Estimates for ideal, clean interfaces

Fm-3m ZrO2(111) on R-3m Bi2Se3(0001)
functional: ML-estimated r²SCAN+rVV10
work of separation per unit area: 0.26 J/m²